Surrogate-model predictions

We ran ML-predicted HSE06 on the Ca_Ga-C_N associate in α-gallium mononitride and found that its Eb for neutral defects (positive = bound) is 0.76 eV.
We ran estimated HSE06 on the Ni_i-Sn_Ce associate in ceria (ceric oxide) (space group Fm-3m) and found that its Eb for neutral defects (positive = bound) is 0.71 eV.
We ran ML-predicted r2SCAN on Ta migration by the vacancy mechanism in BAs (space group F-43m) (zinc-blende, on B's site, paired with a vacancy of B, charge +1) and found that its migration barrier is 4.01 eV.
We ran ML-predicted r2SCAN on vacancy-assisted diffusion of substitutional C on O sites in α-quartz germanium(IV) oxide (neutral) and found that its migration barrier is 3.1 eV.
When Lu on Si's site next to Na on Si's site in α-quartz SiO2 (space group P3221) is calculated with estimated HSE06, the Eb for Lu_Si^-1 + Na_Si^-2 → (Lu_Si–Na_Si)^-3 (positive = bound) is -0.44 eV.
When the V_Hf-As_Zr associate in hafnium zirconate (space group Pc) (ordered alloy) is calculated with surrogate HSE06 (remark: shallow levels aren't counted), the transition level ε(-5/-3) measured from the VBM is 4.1 eV.
We ran ML-predicted HSE06 on the Y_Hf-S_O associate in m-hafnium(IV) oxide (remark: shallow levels aren't counted) and found that its transition level ε(+5/+7) measured from the VBM is 0.54 eV.
When vacancy-assisted diffusion of substitutional As on N sites in wurtzite aluminium nitride (-1 charge state) is calculated with ML-HSE06, the migration barrier is 5.02 eV.
When the Sr_Si-C_Si associate in beta-trisilicon tetranitride (space group P63/m) is calculated with estimated HSE06, the Eb for C_Si^0 + Sr_Si^-2 → (C_Si–Sr_Si)^-2 (positive = bound) is 1.38 eV.
When S interstitial migration in zinc blende gallium monoarsenide (+1 charge state) is calculated with ML-r2SCAN, the migration barrier is 1.04 eV.
We ran ML-predicted HSE06 on the Re_Zr-Ag_Zr associate in monoclinic zirconium(IV) oxide (remark: shallow levels aren't counted) and found that its transition level ε(-3/-2) measured from the VBM is 4.27 eV.
When the Sn_Al-Sn_Al associate in α-aluminum(III) oxide (space group R-3c) is calculated with ML-estimated HSE06, the Eb for Sn_Al^+1 + Sn_Al^+1 → (Sn_Al–Sn_Al)^+2 (positive = bound) is -0.47 eV.
We ran ML-predicted HSE06 on the Na_W-Cl_Se associate in 2H-tungsten(IV) selenide and found that its Eb for neutral defects (positive = bound) is 2.64 eV.
We ran estimated HSE06 on the complex formed by a vanadium interstitial defect and an O interstitial defect in diamond cubic elemental silicon and found that its Eb for O_i^0 + vanadium_i^+2 → (O_i–vanadium_i)^+2 (positive = bound) is 0.58 eV.
We ran ML-predicted HSE06 on the S_C-In_Si associate in 4H-carborundum and found that its Eb for In_Si^-1 + S_C^+1 → (In_Si–S_C)^0 (positive = bound) is 0.84 eV.
We ran estimated HSE06 on Fe on Ga's site next to interstitial F in beta-Ga2O3 (space group C2/m) (remark: shallow levels aren't counted) and found that its transition level ε(-2/-1) measured from the VBM is 4.06 eV.
We ran surrogate r2SCAN on vacancy-assisted diffusion of substitutional Cu on Si sites in fluorite-type cobalt disilicide and found that its migration barrier is 1.71 eV.
We ran ML-r2SCAN on vacancy-assisted diffusion of substitutional Zr on Zn sites in wurtzite zinc monoxide (neutral) and found that its migration barrier is 1.45 eV.
When Mn migration by the interstitial mechanism in Ge (space group Fd-3m) (diamond-cubic, charge +1) is calculated with ML-HSE06, the migration barrier is 0.36 eV.
When the Sb_C-O_C associate in cubic diamond (carbon) is calculated with ML-HSE06, the Eb for O_C^-2 + Sb_C^+1 → (O_C–Sb_C)^-1 (positive = bound) is 6.21 eV.
When Ti on In's site next to interstitial Co in bixbyite In2O3 (space group Ia-3) is calculated with ML-predicted HSE06, the Eb for neutral defects (positive = bound) is -0.24 eV.
When Zr on Sn's site next to interstitial vanadium (V, which isn't a vacancy) in α-SnO (space group P4/nmm) is calculated with ML-HSE06, the Eb for Zr_Sn^0 + vanadium_i^+3 → (Zr_Sn–vanadium_i)^+3 (positive = bound) is 0.2 eV.
When the Ga_Y-Ga_O associate in cubic yttrium sesquioxide is calculated with surrogate HSE06, the Eb for Ga_O^-1 + Ga_Y^0 → (Ga_O–Ga_Y)^-1 (positive = bound) is 1.57 eV.
When vacancy-assisted diffusion of substitutional C on O sites in bixbyite scandium sesquioxide (neutral) is calculated with estimated HSE06, the migration barrier is 1.98 eV.
We ran ML-predicted r2SCAN on vacancy-assisted diffusion of substitutional Sc on Be sites in wurtzite beryllium monoxide (-1 charge state) and found that its migration barrier is 2.33 eV.
When B on Si's site next to interstitial F in HfSiO4 (space group I41/amd) is calculated with ML-predicted HSE06, the Eb for neutral defects (positive = bound) is 1.77 eV.
When vacancy-assisted diffusion of substitutional Ge on Mg sites in rock salt magnesium monoxide (-2 charge state) is calculated with ML-HSE06, the migration barrier is 2.26 eV.
We ran estimated HSE06 on the Sc_Ti-Al_Ti associate in rutile titanium(IV) oxide (space group P42/mnm) (remark: shallow levels aren't counted) and found that its transition level ε(-2/0) measured from the VBM is 0.62 eV.
We ran ML-HSE06 on the Sn_Ga-Be_Ga associate in indium gallium zinc oxide (space group P2/m) (ordered alloy) and found that its Eb for Be_Ga^0 + Sn_Ga^+1 → (Be_Ga–Sn_Ga)^+1 (positive = bound) is 0.14 eV.
When interstitial Cr next to interstitial Cr in zinc-blende ZnSe (space group F-43m) is calculated with ML-predicted HSE06 (remark: shallow levels aren't counted), the transition level ε(+1/+2) measured from the VBM is 1.16 eV.
When the Ti_La-Cl_O associate in A-type lanthanum sesquioxide is calculated with estimated HSE06 (remark: shallow levels aren't counted), the transition level ε(-1/0) measured down from the CBM is 0.29 eV.
When the Se_S-Cl_S associate in 2H-tungsten(IV) sulfide is calculated with surrogate HSE06, the Eb for EF at the CBM (positive = bound) is -0.04 eV.